Properties predicted by machine learning for possibly hypothetical materials.

Calculations on carbon on the oxygen site in tetragonal CsAgO in I4/mmm, tetragonal with ML-HSE (remark: further charges may be stable) yield a (+1/0) defect level above the top of the valence band of 1.68 eV.
With ML-HSE, we obtain for EuI2 in Pnma an electronic dielectric constant of 4.05.